# Estimates from a network trained on simulations for materials that may not exist (not calculations)

Task: estimate the ML-DFT (r2SCAN) result for the (10-10) face of trigonal barium orthosilicate (Ba2SiO4) (space group P-3m1).
Answer: valence band maximum below the vacuum level 3.76 eV

Q: What does ML-r2SCAN+rVV10 give for the (0001) face of trigonal Ca5 Pb1 S6 (space group P-3m1)?
A: The valence band maximum below the vacuum level is 5.01 eV.

Task: estimate the ML-r2SCAN+rVV10 result for the (010) surface of InO(OH) (space group P21/c).
Answer: valence band maximum below the vacuum level 6.12 eV

Task: estimate the ML-r2SCAN+rVV10 result for the (100) face of monoclinic zinc azide (Zn(N3)2) (space group C2).
Answer: valence band maximum below the vacuum level 6.69 eV

Task: estimate the ML-r2SCAN+rVV10 result for the (110) surface of C9H16O4 (space group C2/c).
Answer: valence band maximum below the vacuum level 5.96 eV

Q: What does ML-r2SCAN+rVV10 give for the (100) face of monoclinic Ca2 O5 Ru1 (space group C2)?
A: The valence band maximum below the vacuum level is 4.45 eV.

Q: What does ML-r2SCAN+rVV10 give for the (001) face of monoclinic Ge2 Hf1 O7 Sr1 (space group C2)?
A: The valence band maximum below the vacuum level is 6.76 eV.

Task: estimate the ML-DFT (r2SCAN) result for the (110) surface of CaAgCuCl4 (space group P4122).
Answer: valence band maximum below the vacuum level 5.47 eV